Compound, Space group, Functional, Remark, Result
"SiGe (50% Ge)/AlGaAs (43.75% Al) interface, strained to GaAs (001)", -, ML-HSE06 + SOC, this method failed a lab check, E_v(Si0.5Ge0.5) - E_v(Al0.4375Ga0.5625As) 0.46 eV
β-Al0.75Ga1.25O3/β-AlIn0.5Ga0.5O3 on β-Al0.25Ga1.75O3(010), -, an ML model of a dielectric-dependent hybrid + SOC, this method failed a lab check, E_c(β-AlIn0.5Ga0.5O3) - E_c(β-Al0.75Ga1.25O3) -0.79 eV
"In0.375Al0.25Ga0.375As0.5Sb0.5/InAs interface, strained to GaAs0.0625Sb0.9375 (001)", -, ML-HSE06 + SOC, this method failed a lab check, E_v(In0.375Al0.25Ga0.375As0.5Sb0.5) - E_v(InAs) 0.25 eV
dicalcium germanide (Ca2Ge), "P63/mmc, no. 194", ML-DFT-HSE06, -, ΔE_f -0.58 eV atom⁻¹